Neural-network predictions for materials that may not exist (not first-principles results).

With ML-r²SCAN+rVV10, we obtain for Sc(0001)/BaO(001) (rock salt type) (remark: this method failed a lab check) a work of separation of 1.3 J/m2.
Calculations on Ga(010)/YB2(10−11) (aluminium diboride type) with ML-r²SCAN+rVV10 (remark: this method failed a lab check) yield a work of separation of 2.3 J/m2.
Calculations on Nb(110)/MgCO3(10−14) (calcite type) with ML-r²SCAN+rVV10 (remark: this method failed a lab check) yield a work of separation of 0.8 J/m2.
With ML-r²SCAN+rVV10, we obtain for Fe(110) on Ti2N(110) (anti-rutile structure) (remark: this method failed a lab check) a work of separation of 3.6 J/m2.
With ML-r²SCAN+rVV10, we obtain for Tl(0001)/In2O3(01−12) (corundum structure) (remark: this method failed a lab check) a work of separation of 1.1 J/m2.
With ML-r²SCAN+rVV10, we obtain for Ag(001)/Li3PO4(010) (lithiophosphate type) (remark: this method failed a lab check) a work of separation of 0.5 J/m2.
With ML-r²SCAN+rVV10, we obtain for Os(0001)/BaO(110) (rock salt type) (remark: this method failed a lab check) a work of separation of 1.3 J/m2.
Calculations on Cu3Au(111)/NaTaO3(001) (orthorhombic perovskite type) with ML-r²SCAN+rVV10 (remark: this method failed a lab check) yield a work of separation of 0.8 J/m2.
With ML-r²SCAN+rVV10, we obtain for Al3Sc(111)/LaScO3(010) (orthorhombic perovskite type) (remark: this method failed a lab check) a work of separation of 1.5 J/m2.
Calculations on Pt(111) on N-ended TaN(0001) (tungsten carbide structure) with ML-r²SCAN+rVV10 (remark: this method failed a lab check) yield a work of separation of 2.6 J/m2.
With ML-r²SCAN+rVV10, we obtain for Zn(0001)/PdSi(111) (MnP type) (remark: this method failed a lab check) a work of separation of 1.8 J/m2.
Calculations on Cu(111)/GaPO4(01−12) (berlinite type) with ML-r²SCAN+rVV10 (remark: this method failed a lab check) yield a work of separation of 0.9 J/m2.
With ML-r²SCAN+rVV10, we obtain for Ba(110)/PbF2(110) (fluorite type) (remark: this method failed a lab check) a work of separation of 1.8 J/m2.
With ML-r²SCAN+rVV10, we obtain for Cu(001) on ZrC(110) (rock salt structure) (remark: this method failed a lab check) a work of separation of 3.4 J/m2.
Calculations on TiAl(101)/WO2(100) (tugarinovite type) with ML-r²SCAN+rVV10 (remark: this method failed a lab check) yield a work of separation of 2.6 J/m2.
Calculations on CuAu(101)/LiF(110) (rock salt type) with ML-r²SCAN+rVV10 (remark: this method failed a lab check) yield a work of separation of 0.5 J/m2.
Calculations on Pb(111) on MoN-ended MoN(11−20) (δ-MoN structure) with ML-r²SCAN+rVV10 (remark: this method failed a lab check) yield a work of separation of 1.7 J/m2.
With ML-r²SCAN+rVV10, we obtain for Pd(111)/K-terminated KMgF3(001) (cubic perovskite type) (remark: this method failed a lab check) a work of separation of 0.4 J/m2.
Calculations on Mg(0001)/TiSi(110) (FeB type) with ML-r²SCAN+rVV10 (remark: this method failed a lab check) yield a work of separation of 1.6 J/m2.
Calculations on Pb(001)/LaGaO3(100) (orthorhombic perovskite type) with ML-r²SCAN+rVV10 (remark: this method failed a lab check) yield a work of separation of 0.5 J/m2.
With ML-r²SCAN+rVV10, we obtain for Y(0001) on SnO2(110) (rutile structure) (remark: this method failed a lab check) a work of separation of 4.4 J/m2.
Calculations on Pt3Sn(111)/BaO-terminated BaSnO3(001) (cubic perovskite type) with ML-r²SCAN+rVV10 (remark: this method failed a lab check) yield a work of separation of 0.9 J/m2.
With ML-r²SCAN+rVV10, we obtain for Pd(001)/NbSi2(0001) (C40 type) (remark: this method failed a lab check) a work of separation of 4.8 J/m2.
Calculations on Pt(111)/IrSi(011) (MnP type) with ML-r²SCAN+rVV10 (remark: this method failed a lab check) yield a work of separation of 3.8 J/m2.
Calculations on Ir(111) on MgWO4(010) (wolframite structure) with ML-r²SCAN+rVV10 (remark: this method failed a lab check) yield a work of separation of 0.8 J/m2.
With ML-r²SCAN+rVV10, we obtain for Nb(110)/Y2Si2O7(111) (thortveitite type) (remark: this method failed a lab check) a work of separation of 1.6 J/m2.
Calculations on CuPd(110) on SrO(001) (rock salt structure) with ML-r²SCAN+rVV10 (remark: this method failed a lab check) yield a work of separation of 1.1 J/m2.
Calculations on CuZn(110)/MgGa2O4(001) (spinel type) with ML-r²SCAN+rVV10 (remark: this method failed a lab check) yield a work of separation of 0.7 J/m2.
Calculations on Li(110) on KBr(110) (rock salt structure) with ML-r²SCAN+rVV10 (remark: this method failed a lab check) yield a work of separation of 0.3 J/m2.
With ML-r²SCAN+rVV10, we obtain for Cd(0001)/Ca-terminated CaSnO3(010) (orthorhombic perovskite type) (remark: this method failed a lab check) a work of separation of 0.7 J/m2.
Calculations on Pt(111)/Si-terminated Mo5Si3(110) (W5Si3 type) with ML-r²SCAN+rVV10 (remark: this method failed a lab check) yield a work of separation of 4.2 J/m2.
With ML-r²SCAN+rVV10, we obtain for Sr(111)/B-terminated ZrB2(0001) (aluminium diboride type) (remark: this method failed a lab check) a work of separation of 3.5 J/m2.